Surrogate-model predictions

crystal, functional, remark, interfacial work of separation [J m-2]
tetragonal Zr₃GeO₈ (001) on tetragonal Sr₄As₂O (001), ML-predicted r²SCAN+rVV10, -, 1.11
I4/mmm SrGa4(101) on Im-3m Cr(110), ML-predicted r²SCAN+rVV10, -, 2.84
tetragonal tin (110) on tetragonal Sr₂ZnN₂ (110), ML-predicted r²SCAN+rVV10, this method failed a lab check: work of separation, 0.84
body-centered cubic vanadium (100) on tetragonal tungsten monoboride (001), ML-predicted r²SCAN+rVV10, -, 4.99
orthorhombic Hf₃AlN (010) on orthorhombic SrSn (010), ML-predicted r²SCAN+rVV10, -, 1.8
Pnma Ru2Si(001) on P63cm GdInO3(11-20), ML-predicted r²SCAN+rVV10, this method failed a lab check: work of separation, 1.83
Fd-3m HfW2(111) on P63/mmc Nb4AlC3(0001), ML-predicted r²SCAN+rVV10, -, 6.09
Fm-3m Mg2Ge(110) on Fm-3m BaF2(110), ML-predicted r²SCAN+rVV10, -, 1.07
tetragonal titanium diantimonide (112) on orthorhombic copper germanium telluride (121), ML-predicted r²SCAN+rVV10, -, 1.08
monoclinic Ir₄Si₅ (001) on trigonal CaZn₂P₂ (0001), ML-predicted r²SCAN+rVV10, this method failed a lab check: work of separation, 1.67
titanium disilicide (111) (Fddd) on cubic YZn (110), ML-predicted r²SCAN+rVV10, -, 2.64
C2/c SrAl4O7(100) on P42/mnm TiO2(101), ML-predicted r²SCAN+rVV10, -, 1.09